# A fitted model's guesses for real and hypothetical materials (not first-principles results)

At the ML-r²SCAN level, Na₃Ni₄Ga₄ in I4̄3m, #217 shows a R at λ = 550 nm of 50.5 %.
At the ML-r²SCAN level, ZrTi2Sn4 in I4/mmm shows a R at λ = 633 nm of 52.2 %.
At the ML-r2SCAN shifted to the HSE06 gap level, Na3AlTe3 in P21/c shows a direct absorption onset at α = 1 μm⁻¹ of 3.25 eV.
According to ML-r2SCAN+rVV10 with HSE06 band edges, R-3m AgScO2(0001) on Fm-3m SrO(100), fit 2 has a ΔEc (AgScO₂ relative to SrO) of -0.21 eV.
At the ML-r2SCAN+rVV10 level, InHgF₃ in R3̄, #148 shows a predicted min. direct gap (incl. SOC) of 1.57 eV.
At the ML-r²SCAN level, Si₁₁Ge₂C₉ in P3̄, #147 shows an ionic dielectric constant of 1.87.
According to ML-r2SCAN+U, PtMo2O8 in Cm has a VB1–VB2 splitting in the spin channel of the VBM of 0.153 eV.
At the ML-HSE level, Tb₂Ni₂H₆SeSO₁₄ in C2, #5 shows a birefringence Δn of 0.032.